All values below are estimates from a machine-learned model of what the named method would give, not calculations or measurements. Some random noise has been added.

For the relaxed film-substrate work of separation for an interface holding oxygen at a dose of 9.5e14 cm^-2 between TiN (001) and Ti-ended aluminium diboride-structured TiB2 (0001) (remark: not checked against measurements), the surrogate r²SCAN value is 1.0 J/m^2.
For reference, the surrogate r2SCAN+rVV10 interfacial work of separation for the Sb (0001)/ilmenite-structured MgTiO3 (10-14) interface with magnesium at 3.3 atoms per nm² (remark: this method failed a lab check: a work of adhesion's change between two substrates) is 0.54 J/m^2.
We consider In (101)/Ta-ended ε-Fe2N-structured Ta2N (0001) with 2.5 atoms/nm² of oxygen between film and substrate (remark: not checked against measurements), for which the surrogate r²SCAN relaxed work of adhesion is 2.0 J/m^2.
Estimated relaxed work of adhesion for the Cd (0001)-on-V-ended cubic perovskite-structured SrVO3 (001) interface carrying carbon at 13.0 atoms per nm² (remark: not checked against measurements) (surrogate r²SCAN): 0.2 J/m^2.
Our surrogate r²SCAN estimate of the work of separation (relaxed separated slabs minus the joined interface, per unit area, with the impurity on its preferred side) for monoclinic tungsten trioxide-structured WO3 (010) coated with Pt (001), with an amount of zirconium equivalent to 0.88 ML at the boundary (remark: not checked against measurements) is 3.2 J/m^2.
The work of separation (relaxed separated slabs minus the joined interface, per unit area, with the impurity on its preferred side) that surrogate r2SCAN+rVV10 assigns to Pd (111) on WC-ended ζ-Fe2N-structured W2C (110) with chlorine at an areal density of 5.8 nm^-2 where the two meet (remark: this method has passed no lab check, and failed one on pairs that react) is about 0.7 J/m^2.
Our surrogate r²SCAN estimate of the relaxed work of separation for the interface between Pd (001) and In2O3 (110) (bixbyite type) containing boron at a coverage of 0.89 ML (remark: not checked against measurements) is about 1.7 J/m^2.
Entry for Rh (001) bonded to Ga2O3 (11-20) (corundum type) with an amount of hydrogen equivalent to 0.82 ML in between (remark: not checked against measurements): surrogate r²SCAN interfacial work of separation (both surfaces relaxed, impurity retained by the one that binds it more strongly) = about 0.9 J/m^2.
Q: What is the surrogate r2SCAN+rVV10 interfacial work of separation (both surfaces relaxed, impurity retained by the one that binds it more strongly) for an overlayer of Bi (0001) on ZrO2 (101) (tetragonal zirconia type) with chlorine at a coverage of 2.57 ML at the buried interface (remark: this method failed a lab check: a work of adhesion's change between two substrates)? A: 0.5 J/m^2.
Based on surrogate r2SCAN+rVV10, the work of separation for the Ag (111)/TaN-ended ε-Fe2N-structured Ta2N (11-21) junction incorporating 0.93 ML of oxygen (remark: this method has passed no lab check, and failed one on pairs that react) is estimated at 0.87 J/m^2.
If surrogate r²SCAN is used for a film of Al3Sc (111) on rock salt-structured HfC (001) with hydrogen impurities at 1.0e15 cm⁻² at the interface (remark: not checked against measurements), the resulting work of separation (relaxed separated slabs minus the joined interface, per unit area, with the impurity on its preferred side) is 1.0 J/m^2.
